Surrogate-model predictions

Within estimated r²SCAN+rVV10, a TbAs(100)/InAs(100) stack (remark: this method failed a lab check: work of separation) is found to have a work of separation per unit area of 1.1 J/m^2.
a HfMo$_{2}$(110)/ScNiSb(110) stack was studied in estimated r²SCAN+rVV10 (remark: this method failed a lab check: work of separation), where its work of separation per unit area equals 3.1 J/m^2.
Ca(001) in contact with LiGaO$_{2}$(010) (β-NaFeO2 type) was studied in estimated r²SCAN+rVV10 (remark: this method failed a lab check: a work of adhesion's change between two substrates), where its interface separation energy equals 2.1 J/m^2.
a Cr(111)/ZnTe(110) stack was studied in estimated r²SCAN+rVV10 (remark: this method failed a lab check: work of separation), where its work of separation per unit area equals 1.6 J/m^2.
Within estimated r²SCAN+rVV10, a ZrW$_{2}$(110)/ScSe(100) stack is found to have a work of separation per unit area of 2.5 J/m^2.
Within estimated r²SCAN+rVV10, a NdCd(110)/YbHg(110) stack is found to have a work of separation per unit area of 2 J/m^2.
Within estimated r²SCAN+rVV10, a Pt(110)/Nb$_{5}$Te$_{4}$(110) stack is found to have a work of separation per unit area of 2.5 J/m^2.
a Ta$_{2}$C(0001)/Mo$_{2}$GaC(0001) stack was studied in estimated r²SCAN+rVV10, where its work of separation per unit area equals 6.8 J/m^2.
Within estimated r²SCAN+rVV10, Pm-3n Nb3Ge(111) on P63/mmc Tm(0001) is found to have a work of separation per unit area of 3.2 J/m^2.
Pnma LaLuO3(100) on P4/nmm BaZrN2(001) was studied in estimated r²SCAN+rVV10, where its work of separation per unit area equals 0.8 J/m^2.
Within estimated r²SCAN+rVV10, a MnIr(110)/RbLaSe$_{2}$(0001) stack (remark: this method failed a lab check: work of separation) is found to have a work of separation per unit area of 0.4 J/m^2.
a V$_{3}$S(110)/ZnF$_{2}$(110) stack was studied in estimated r²SCAN+rVV10 (remark: this method failed a lab check: work of separation), where its work of separation per unit area equals 1.3 J/m^2.
P-3m1 Pr2O2S(0001) on Fm-3m LiF(100) was studied in estimated r²SCAN+rVV10, where its work of separation per unit area equals 0.5 J/m^2.
Within estimated r²SCAN+rVV10, F-43m BeS(111)A on Fd-3m C(111) is found to have a work of separation per unit area of 3.3 J/m^2.
Au(001) in contact with AlN(10−10) (wurtzite type) was studied in estimated r²SCAN+rVV10 (remark: this method failed its lab check), where its interface separation energy equals 1.9 J/m^2.
Within estimated r²SCAN+rVV10, Pm-3m TmTl(111) on Pm-3m TmIn3(110) is found to have a work of separation per unit area of 2 J/m^2.
a NaBr(100)/LaOS(201) stack was studied in estimated r²SCAN+rVV10, where its work of separation per unit area equals 0.5 J/m^2.
Within estimated r²SCAN+rVV10, a FeB(110)/Ge$_{3}$N$_{4}$(10-10) stack (remark: this method failed a lab check: work of separation) is found to have a work of separation per unit area of 2.6 J/m^2.
Within estimated r²SCAN+rVV10, an YbPd(111)/RuAl(110) stack is found to have a work of separation per unit area of 3 J/m^2.
Within estimated r²SCAN+rVV10, a BaNb$_{4}$O$_{6}$(001)/FeB(110) stack is found to have a work of separation per unit area of 1.6 J/m^2.
a Ga(100)/TaN(10-11) (P-6m2) stack was studied in estimated r²SCAN+rVV10, where its work of separation per unit area equals 3.2 J/m^2.
Within estimated r²SCAN+rVV10, a Li$_{2}$S(110)/SrTiO$_{3}$(110) stack is found to have a work of separation per unit area of 1.3 J/m^2.
Within estimated r²SCAN+rVV10, a Cu$_{3}$Sn(100)/Os(10-11) stack is found to have a work of separation per unit area of 4.5 J/m^2.
Within estimated r²SCAN+rVV10, P-6m2 MoC(10-10) on R-3 Zn2SiO4(11-20) (remark: this method failed a lab check: work of separation) is found to have a work of separation per unit area of 1.4 J/m^2.
Within estimated r²SCAN+rVV10, a Cu(110)/Ti$_{6}$O(0001) stack is found to have a work of separation per unit area of 4.1 J/m^2.
CuPd(110) in contact with YOF(0001) (rhombohedral oxyfluoride type) was studied in estimated r²SCAN+rVV10 (remark: this method failed a lab check: a work of adhesion's change between two substrates), where its interface separation energy equals 0.5 J/m^2.
Within estimated r²SCAN+rVV10, a Ti$_{6}$Ge$_{5}$(110)/Cr$_{3}$C(010) stack is found to have a work of separation per unit area of 4.9 J/m^2.
Within estimated r²SCAN+rVV10, a Tm(10-11)/MnTe(0001) stack (remark: this method failed a lab check: work of separation) is found to have a work of separation per unit area of 1.9 J/m^2.
Within estimated r²SCAN+rVV10, a CsBr(100)/Ca$_{4}$Al$_{6}$O$_{13}$(100) stack is found to have a work of separation per unit area of 0.5 J/m^2.
Within estimated r²SCAN+rVV10, P-6m2 NbN(10-10) on I41/a CaWO4(101) (remark: this method failed a lab check: work of separation) is found to have a work of separation per unit area of 0.7 J/m^2.
Within estimated r²SCAN+rVV10, a HfRu(110)/Se(10-10) stack (remark: this method failed a lab check: work of separation) is found to have a work of separation per unit area of 3 J/m^2.
a CsAu(110)/SrIn$_{2}$P$_{2}$(0001) stack was studied in estimated r²SCAN+rVV10, where its work of separation per unit area equals 1 J/m^2.